Approximate values from a learned model for possibly hypothetical materials:

We ran ML-r2SCAN meta-GGA on Sr7CaAl16Ge8O48 (Cmm2) and found that its highest phonon frequency is 1003 cm-1.
We ran ML-r2SCAN+rVV10 on the trigonal MgBr₂(0001)/monoclinic CuNbO₃(110) interface and found that its interface dipole is -0.16 eV.
When Ba7Sr7Ca2Ir4O24 (P-1) is calculated with ML-HSE06 hybrid DFT, the reflectance below the gap is 0.132.
When Al₄La₂Mn₂Sc₆Zn (P4̄m2) is calculated with ML-r2SCAN meta-GGA, the highest plasma frequency is 2.16 eV.
When the (101̄2) surface of AlMo₂O₈Tl (P3̄m1) is calculated with ML-r2SCAN meta-GGA, the filled surface states above valence top is 0.408 eV.
When In₁₃Pd₂ (P1) is calculated with ML-r2SCAN meta-GGA, the states at Fermi level is 0.377 per eV per atom.
We ran ML-r2SCAN meta-GGA on CuIrSb₄ (I4₁/amd) and found that its resistivity times mean free path along worst axis is 26.0 ×10⁻¹⁶ Ω m².
When MgMoO₆Sc₂ (P1) is calculated with ML-r2SCAN+U, the gap slope with pressure is -5 meV/GPa.
When Er₄Hf₃O₁₂ (P1̄) is calculated with ML-r2SCAN meta-GGA, the density is 9.5 g/cm³.
We ran ML-r2SCAN meta-GGA on CeMgNP (R3̄m) and found that its distance to the next valence band is 0.001 eV.
When BGaNa₂ (P4/mmm) is calculated with ML-r2SCAN meta-GGA, the reflectance (dip in reflectance) is 38.2 %.
When Mg₂O₁₆Ti₇ (R3̄) is calculated with ML-r2SCAN meta-GGA, the electron density of states mass is 13.1 m_e.
When BiAg(CrO4)2 (P21/m) is calculated with ML-r2SCAN shifted to the HSE06 gap, the predicted onset above band gap is 0.078 eV.
We ran ML-r2SCAN meta-GGA on IrO₆SrTl₂ (P2₁/c) and found that its distance to the next valence band of its spin is 0.010 eV.
We ran ML-r2SCAN meta-GGA on OSc₂Se₂ (P2₁/c) (300 K) and found that its lattice thermal conductivity (c) is 3.18 W/(m K).
We ran ML-r2SCAN meta-GGA on O₆PuV₃ (R3m) and found that its predicted band gap with spin-orbit coupling is 0.03 eV.
We ran ML-r2SCAN meta-GGA on GeInPSr (Pmmm) and found that its plasmonic quality −ε1/ε2 at 633 nm is 0.21.
We ran ML-r2SCAN+U on CuMg₄O₅ (C2) and found that its vibrational free energy (200 K) is 62.9 meV/atom.
When SbSnSr (P2₁/m) is calculated with ML-r2SCAN+rVV10, the resistivity times mean free path along best axis is 24.4 ×10⁻¹⁶ Ω m².
When Mg10Ga4Ag7Au2 (P63/mcm) is calculated with ML-r2SCAN meta-GGA, the reflectance (dip in reflectance) is 74.1 %.
When In₃S₂₁Sc₂Y₉ (R3) is calculated with ML-HSE06 hybrid DFT, the volume is 23.3 Å³ per atom.
We ran ML-r2SCAN meta-GGA on Na₂O₁₄Os₄Sr₄Ti₅ (C2) and found that its mean field temperature is 191 K.
When AgN₃SiTi (Cm) is calculated with ML-r2SCAN meta-GGA, the Debye temperature of the mean phonon frequency is 828 K.
When Hf₂InLiN₄ (Cmcm) is calculated with ML-r2SCAN meta-GGA, the electron mass (along c) is 1.08 m_e.
When a substitutional N impurity at the Te site (N_Te) in SrTe (Fm3̄m) is calculated with ML-HSE06 hybrid DFT (remark: further charges may be stable), the transition level below conduction band (+1/0) is 1.86 eV.
We ran ML-r2SCAN+rVV10 on HgS₂Zn (Pna2₁) (300 K) and found that its frequency below which heat is carried (90%) is 110 cm-1.
When BCoFe₂MgPt₈ (P4mm) is calculated with ML-r2SCAN meta-GGA, the elastic constant (C11) is 342 GPa.
We ran ML-r2SCAN meta-GGA on Zr6SnTe2 (P-62m) and found that its states at Fermi level with spin-orbit coupling is 0.69 per eV per atom.
When CHf₄Mg₂N (P3̄m1) is calculated with ML-r2SCAN meta-GGA, the elastic constant (C33) is 196 GPa.
When Ba₄NbZn₄ (I4/mmm) is calculated with ML-r2SCAN meta-GGA, the universal anisotropy index is 0.52.
When S₃SbSc (Pnma) is calculated with ML-r2SCAN + SOC, the conduction spin splitting is 0.0 meV.
When FFeO₃Zn₂ (P4/nmm) (300 K) is calculated with ML-r2SCAN+U, the lattice thermal diffusivity is 2.26 mm²/s.